These notes report only estimates from a machine-learned model of what the named methods would give, not calculations or measurements. Some random noise has been added.

According to surrogate DFT-r2SCAN, the segregation energy (final minus initial energy as the dopant leaves the semiconductor interior for the best interface site) for an extra Zn atom between lattice sites at the buried interface of NbRh3 (relaxed from COD 1539040)-covered silicon(100) (remark: an idealized interface) equals -2.4 eV.
The surrogate DFT-r2SCAN value of the dopant segregation energy (best interface site relative to the semiconductor interior, negative if the interface is preferred) for one Sc atom in an interstitial position at the gadolinium monosilicide/silicon(110) interface (remark: an idealized interface) is -1.6 eV.
For one Ge atom in place of a host Si atom at the buried interface of trimolybdenum silicide-covered silicon(111) (remark: an idealized interface), the best-site segregation energy expected from surrogate DFT-r2SCAN is 0.0 eV.
Note on the Ga_Si substitutional defect at the ZrW2/silicon(100) interface (remark: an idealized interface): energy of segregation (dopant at the optimal interface site minus dopant in the semiconductor) with surrogate DFT-r2SCAN is -1.29 eV.
